- K2In2Sb2O in P63/mmc: ML-r2SCAN+rVV10 estimated bandgap energy 0.94 eV
- Zr16Al4C13S7 in P3m1, trigonal: ML-r2SCAN G 103 GPa
- BL Zr2SiAsSe2: ML-r2SCAN+rVV10 (remark: this method failed a lab check) separation energy per unit area 0.417 J/m2
- Hf2Cu3Sn4O3F17 in Pc: ML-r2SCAN E_f -2.68 eV per atom
- In0.5Ga0.5As0.9375P0.0625/AlAs1−xSbx (x = 0.5625) (substrate: GaSb(001)): ML-HSE06 with spin–orbit coupling (remark: this method failed a lab check) band offset CBM(AlAs0.4375Sb0.5625) − CBM(In0.5Ga0.5As0.9375P0.0625) 0.98 eV
- LaBi3Cr4O12 in R-3, rhombohedral: ML-r2SCAN+U compression modulus 168 GPa
- a-LaSiYON (19.4 at.% La, 12.6 at.% Si, 7.5 at.% Y, 50.2 at.% O and 10.3 at.% N): ML-r2SCAN (remark: a learned potential made the glass) estimated E_g including tail states 3.34 eV
- LiBC7 in Pnma: ML-HSEsol estimated bandgap energy 0.56 eV